Estimates, from a fitted model

compound | ML-estimated dielectric constant ε_∞
PtBr₂ (platinum dibromide): 5.9
Na₃HoAs₂: 8
trigonal HgS₀.₂Se₀.₈ (P3₂21): 9
Lu2S0.85Mo0.15O2: 4.8
P₃Bi₇O₁₈: 4.6
SnHg0.06Zn1.94Se4: 7.0
GaNaS₂: 4.2
InCl3 (Pm-3m): 3.1
Al₀.₉Tl₀.₁N: 4.6
Ba2PO4: 3.2
Bi₉ErNb₄O₂₅: 6.0
WAl₂Se₆: 6.9
Cd₀.₉₅Zn₀.₀₅As₂: 11
As₅Se₆: 9
Pb2CrO4: 5.4
FeBrO: 5.3
cubic Cd₀.₉₅Zn₀.₀₅Cr₂O₄ (Fd3̄m): 4.5
rhombohedral Co₃Sn₁.₅In₀.₅S₂ (R3̄m): 22
Fe₀.₇₄Cu₀.₂₆Cr₂S₄: 12
LiClO₃ (lithium chlorate): 2.5
GeC (germanium carbide): 7.3
YGeS₃: 6.0
LiPSe₂: 7.9
Cd₂Te₃Ag₂O₁₂: 3.9
N₁.₇Ta₀.₃: 4.8
SbF5 (P63/mmc): 2.0
Rb3FeF1.8Cl4.2: 2.7
cubic NiS₁.₃₆Se₀.₆₄ (Pa3̄): 11
SiSbOs: 17
Ni₂TiO₄ (nickel orthotitanate): 4.6
AgB5O8: 2.6